Estimates for ideal, clean interfaces

| Formula | Theory | Remark | Work of separation [J/m²] |
|---|---|---|---|
| Pm-3m RuAl(111) deposited on P-3m1 CaMg2Sb2(10-11) | ML-predicted r²SCAN+rVV10 | this method failed a lab check: work of separation | 2.44 |
| Pm-3m TiTc(100) deposited on P-3m1 Zr5Te6(11-20) | ML-predicted r²SCAN+rVV10 | - | 3.6 |
| Fm-3m Au(100) on P6/mmm HfB2(10-11) | ML-predicted r²SCAN+rVV10 | - | 3.05 |
| P6/mmm MgB2(0001) deposited on P42/mnm MgF2(101) | ML-predicted r²SCAN+rVV10 | this method failed a lab check: work of separation | 0.74 |